Crystal; Method; Remark; Result
P63/mmc Ti2GaN(0001) on Pnma YScO3(100); ML-r2SCAN+rVV10; this method failed a lab check; work of separation W_sep 2.5 J m-2
SrS (100) [Fm-3m]/La3TaO7 (001) [Cmcm] interface; ML-r2SCAN+rVV10 with HSE06 band edges; -; valence band offset Ev(film) − Ev(substrate) 1.1 eV